Surrogate-model predictions

estimated HSE06 run on cubic elemental silicon (Si) (space group Fd-3m), diffusion of interstitial nickel, diamond-cubic, q = +1 finished: migration barrier = 0.22 eV
estimated HSE06 run on cubic zinc telluride (ZnTe) (space group F-43m), substitutional magnesium on the zinc site paired with substitutional magnesium on the zinc site finished: association energy (EF at the CBM, positive = bound) = 0.06 eV
ML-HSE06 run on sinoite (disilicon dinitride oxide), substitutional selenium on the oxygen site paired with substitutional tungsten on the silicon site (remark: shallow levels aren't counted) finished: E_CBM - E(2+/1+) = 4.5 eV
ML-predicted HSE06 run on zincblende gallium monoarsenide (space group F-43m), substitutional hafnium on the gallium site paired with substitutional iodine on the arsenic site finished: association energy (Hf_{Ga}¹⁺ + I_{As}⁰ ⇌ (Hf_{Ga}-I_{As})¹⁺, positive = bound) = 0.3 eV
surrogate HSE06 run on 4H-carborundum, substitutional boron on the silicon site paired with substitutional germanium on the carbon site finished: association energy (B_{Si}⁰ + Ge_{C}¹⁺ ⇌ (B_{Si}-Ge_{C})¹⁺, positive = bound) = 2.02 eV
ML-predicted HSE06 run on bixbyite diindium trioxide, substitutional germanium on the indium site paired with iron in an interstitial position (remark: shallow levels aren't counted) finished: E(2+/1+) - E_VBM = 2.22 eV
estimated HSE06 run on monoclinic hafnium zirconate (HfZrO₄) (space group Pc), substitutional silver on the hafnium site paired with substitutional lanthanum on the hafnium site, an ordered alloy (remark: shallow levels aren't counted) finished: E(1−/2−) - E_VBM = 1.17 eV
estimated HSE06 run on tetragonal strontium titanium trioxide, substitutional magnesium on the titanium site paired with substitutional zinc on the strontium site finished: association energy (Mg_{Ti}⁰ + Zn_{Sr}¹⁺ ⇌ (Mg_{Ti}-Zn_{Sr})¹⁺, positive = bound) = 0.51 eV
ML-HSE06 run on β-Ga2O3 (space group C2/m), Nb on Ga's site next to interstitial Ga finished: association energy (Nb_{Ga}⁰ + Gaᵢ¹⁺ ⇌ (Nb_{Ga}-Gaᵢ)¹⁺, positive = bound) = 0.68 eV
ML-HSE06 run on sphalerite (zinc monosulfide), substitutional chlorine on the sulfur site paired with substitutional copper on the zinc site (remark: shallow levels aren't counted) finished: E(1+/0) - E_VBM = 0.36 eV
ML-HSE06 run on rutile germanium(IV) oxide (space group P4₂/mnm), substitutional silicon on the germanium site paired with substitutional tungsten on the germanium site (remark: shallow levels aren't counted) finished: E(1+/0) - E_VBM = 3.35 eV
ML-HSE06 run on beta-trisilicon tetranitride, substitutional aluminum on the silicon site paired with substitutional oxygen on the nitrogen site finished: association energy (Al_{Si}¹⁻ + O_{N}¹⁻ ⇌ (Al_{Si}-O_{N})²⁻, positive = bound) = -0.38 eV
ML-predicted HSE06 run on theta-aluminum(III) oxide, substitutional fluorine on the oxygen site paired with an oxygen interstitial (remark: shallow levels aren't counted) finished: E(1+/1−) - E_VBM = 2.22 eV
surrogate HSE06 run on wurtzite zinc monoxide, substitutional carbon on the zinc site paired with substitutional sulfur on the oxygen site finished: association energy (C_{Zn}⁰ + S_{O}⁰ ⇌ (C_{Zn}-S_{O})⁰, positive = bound) = 1.13 eV
surrogate HSE06 run on 2H-aluminium nitride, substitutional calcium on the aluminum site paired with substitutional niobium on the aluminum site finished: association energy (Ca_{Al}¹⁻ + Nb_{Al}²⁺ ⇌ (Ca_{Al}-Nb_{Al})¹⁺, positive = bound) = 1.25 eV
ML-predicted HSE06 run on monoclinic ZrO2 (space group P21/c), Ga on O's site next to Sr on Zr's site (remark: shallow levels aren't counted) finished: E_CBM - E(3−/4−) = 0.57 eV